Formula  Symmetry  Case  Theory  Result
CuCdO2  Cmme  -  ML-r2SCAN shifted to the HSE06 gap  lowest photon energy with direct absorption coefficient α_dir ≥ 10 μm⁻¹ 2.84 eV
PuCuCaSe3  Cmcm  -  ML-r2SCAN+rVV10  saturation magnetic polarisation Js 0.379 T
Pn-3m SiC2N4(110) on I-42d CuGaSe2(103)  -  -  ML-r2SCAN+rVV10  dipole-induced potential shift at the interface -0.28 eV
Sn3La14Se11  C2/m  -  ML-r2SCAN+rVV10  avg. Im ε_inter for λ from 800 to 2500 nm 8.0
Hf2Pd2YMg  P-3m1  neutral hafnium vacancy defect, at the Hf-rich extreme  ML-r²SCAN  formation energy of the unrelaxed defect 2.39 eV
Pt4Nb  P3121  -  ML-r²SCAN  reflectance at a wavelength of 650 nm 59.8 %
Co2TeO3Cl2  Pnma  -  ML-r2SCAN+U  lattice vibrational free energy at 298 K 11 meV atom⁻¹
MgZnSb2Mo12  P42/ncm  -  ML-r²SCAN  ħω_p,min 2.52 eV